Surrogate-model predictions

Formula & System & Functional & Remark & Transition level below conduction band (0/-1) [eV] \\
\hline
monoclinic HfO2 & Na on Hf's site next to interstitial N & ML-predicted HSE06 & shallow levels aren't counted & 3.82 \\